# Output of a DFT surrogate for possibly hypothetical materials (not simulated directly)

ML-r²SCAN gives glassy Ba60B40 (remark: a learned potential made the glass) a ΔEf of -0.26 eV/atom.
ML-r²SCAN+rVV10 predicts that glassy 50.9Al2O3–34.3La2O3–14.8HfO2 (mol%) (remark: a learned potential made the glass) has a ΔEf of -3.49 eV/atom.
ML-r²SCAN+rVV10 gives amorphous Te51Sc25La24 oxide (remark: a learned potential made the glass) a ΔEf of -2.33 eV/atom.
ML-r²SCAN+rVV10 predicts that glassy 63.7ZrO2–27.4Ta2O5–8.9TiO2 (mol%) (remark: a learned potential made the glass) has a ΔEf of -3.35 eV/atom.
ML-r²SCAN+rVV10 predicts that glassy Si0.6Ca0.29B0.11O0.678N0.651 (remark: a learned potential made the glass) has a ΔEf of -2.12 eV/atom.
ML-r²SCAN+rVV10 gives glassy Si22S45Se33 (remark: a learned potential made the glass) a ΔEf of -0.34 eV/atom.
ML-r²SCAN predicts that melt-quenched amorphous Fe38B22Co36Y4 (remark: a learned potential made the glass) has a ΔEf of -0.02 eV/atom.
ML-r²SCAN+rVV10 predicts that glassy 34.8Al2O3–58.2HfO2–7.1Nb2O5 (mol%) (remark: a learned potential made the glass) has a ΔEf of -3.40 eV/atom.
ML-r²SCAN+rVV10 gives amorphous Bi68Al30Mo2 oxide (remark: a learned potential made the glass) a ΔEf of -1.89 eV/atom.
ML-r²SCAN+rVV10 predicts that glassy 80.2TiO2–12.6Al2O3–7.2La2O3 (mol%) (remark: a learned potential made the glass) has a ΔEf of -3.38 eV/atom.
ML-r²SCAN+rVV10 predicts that glassy Al58C21H14N7 (2.488 g/cm3) (remark: a learned potential made the glass) has a ΔEf of -0.13 eV/atom.
ML-r²SCAN+rVV10 predicts that glassy Sb10Ge73Te17 (remark: a learned potential made the glass) has a ΔEf of 0.17 eV/atom.
ML-r²SCAN+rVV10 gives amorphous Sn63P18W12Zr7 oxide (remark: a learned potential made the glass) a ΔEf of -2.03 eV/atom.
ML-r²SCAN+rVV10 predicts that amorphous Ge56Si4Te16Se24 (remark: a learned potential made the glass) has a ΔEf of 0.00 eV/atom.
ML-r²SCAN+rVV10 predicts that amorphous Si57Ca24Ti19 oxynitride with 17% N (remark: a learned potential made the glass) has a ΔEf of -2.82 eV/atom.
ML-r²SCAN+rVV10 predicts that glassy Ge30Te34Se36 (remark: a learned potential made the glass) has a ΔEf of -0.07 eV/atom.
ML-r²SCAN+rVV10 predicts that amorphous Si66Cu17Ca14La3 oxynitride with 49% N (remark: a learned potential made the glass) has a ΔEf of -1.94 eV/atom.
ML-r²SCAN+rVV10 predicts that glassy 35.1Y2O3–36.5ZrO2–28.4SiO2 (mol%) (remark: a learned potential made the glass) has a ΔEf of -3.64 eV/atom.
ML-r²SCAN+rVV10 gives glassy 37.9In2O3–34.5SnO2–27.6HfO2 (mol%) (remark: a learned potential made the glass) a ΔEf of -2.19 eV/atom.
ML-r²SCAN+rVV10 predicts that glassy Sc27W24Te49 (remark: a learned potential made the glass) has a ΔEf of -0.43 eV/atom.
ML-r²SCAN+rVV10 gives amorphous Si62Mg38 oxide (remark: a learned potential made the glass) a ΔEf of -2.97 eV/atom.
ML-r²SCAN+rVV10 gives glassy 72.6SrO–18.5Al2O3–8.9Ta2O5 (mol%) (remark: a learned potential made the glass) a ΔEf of -3.24 eV/atom.
ML-r²SCAN+rVV10 predicts that glassy 64.8In2O3–20.4Al2O3–14.8ZrO2 (mol%) (remark: a learned potential made the glass) has a ΔEf of -2.25 eV/atom.
ML-r²SCAN+rVV10 predicts that amorphous As17Ge16Se6Te61 (remark: a learned potential made the glass) has a ΔEf of 0.07 eV/atom.
ML-r²SCAN+rVV10 predicts that amorphous Y83Hf17 oxide (remark: a learned potential made the glass) has a ΔEf of -3.77 eV/atom.
ML-r²SCAN+rVV10 predicts that glassy 80TeO2–20HfO2 (mol%) (remark: a learned potential made the glass) has a ΔEf of -1.60 eV/atom.
ML-r²SCAN gives melt-quenched amorphous Ti60P16Y24 (remark: a learned potential made the glass) a ΔEf of -0.33 eV/atom.
ML-r²SCAN+rVV10 gives amorphous Si47C21N26O6 at 2.539 g/cm³ (remark: a learned potential made the glass) a ΔEf of -0.56 eV/atom.
ML-r²SCAN+rVV10 predicts that amorphous Te76Sr17B7 oxide (remark: a learned potential made the glass) has a ΔEf of -1.49 eV/atom.
ML-r²SCAN+rVV10 gives amorphous Sn73Zn14In13 oxide (remark: a learned potential made the glass) a ΔEf of -1.73 eV/atom.
ML-r²SCAN+rVV10 gives amorphous Sc59Na25Si16 oxide (remark: a learned potential made the glass) a ΔEf of -3.33 eV/atom.
ML-r²SCAN+rVV10 gives glassy 50.4B2O3–49.6WO3 (mol%) (remark: a learned potential made the glass) a ΔEf of -2.35 eV/atom.